Every entry in this file is a machine-learned estimate of what the listed functional would return, not a calculated or measured result. Some random noise has been added.

Going by surrogate HSE06, the defect-defect binding energy for substitutional Cd on the Ge site adjacent to the W-on-Si substitution in SiGe, ordered as zinc blende (the real alloy is random) (remark: all defects neutral) should be 0.01 eV.
The interface segregation energy (lowest-energy interface site minus semiconductor bulk site) that surrogate r2SCAN assigns to a substitutional Zn atom at an interface site in the amorphous Ti0.8B0.2O1.63N0.18/SiGe(001) stack (remark: an idealized interface; a learned potential made the glass) is 0.0 eV.
Using surrogate HSE06, we find that the pair binding energy (neutral charge states, negative if unbound) for Ta at a site normally held by Ge and one vanadium atom in place of a host Ge atom side by side in germanium is about 1.3 eV.
System: an adsorbed Au atom in the first coordination shell of an adsorbed Ti atom in monolayer WSe2; functional: surrogate HSE06; pair binding energy (energy of the isolated neutral defects minus that of the neutral pair): about 2.7 eV.
The best-site segregation energy (interface minus semiconductor interior) obtained with surrogate r2SCAN for the Ta_i defect placed at the Mo3Ge (A15)-on-SiGe(110) interface (remark: an idealized interface) is about -2.9 eV.
System: TiO2 (I41/amd) with a single Sn atom replacing Ti sitting right next to the Co-on-Ti substitution; functional: surrogate HSE06; neutral-pair binding energy: 0.41 eV.
At the surrogate r2SCAN level, the interface segregation energy (lowest-energy interface site minus semiconductor bulk site) for Bi substituting for Si sitting between the MoIr3 film and the SiGe(001) surface (remark: an idealized interface) is -1.42 eV.
With exchange and correlation described by surrogate r2SCAN+rVV10, the relaxed work of adhesion for an overlayer of Bi(0001) on Fe2P-type Pd2Si(0001) with Cl impurities at 1.2e15 cm⁻² at the buried interface (remark: this method has passed no lab check, and failed one on pairs that react) is 0.88 J/m².
The segregation energy (minimum dopant energy over interface sites minus its energy within the semiconductor) that surrogate r2SCAN assigns to an interstitial S atom at the plane of contact between HfN and SiGe(110) (remark: an idealized interface) is about -3.5 eV.
Estimated binding energy (energy released when two neutral defects form a neutral pair) for Pt substituting for Ga directly beside an empty Ga lattice site in GaP (surrogate HSE06): about 0.0 eV.
Based on surrogate r2SCAN, the segregation energy per dopant atom for the Ta_i defect at the buried interface of Ir (fcc)-covered Si(001) (remark: an idealized interface) is estimated at -1.82 eV.
